A fitted model's guesses for possibly hypothetical materials (not simulated directly):

compound, symmetry, system, functional, result
orthorhombic Pt₅Ru₂Ir₃Al₈Li₂, "Cmcm, orthorhombic", -, ML-r2SCAN, estimated bandgap energy 0.00 eV
hexagonal V₃CuN₂, "P6̄m2, hexagonal", (303̄1) facet, ML-r2SCAN, WF 3.78 eV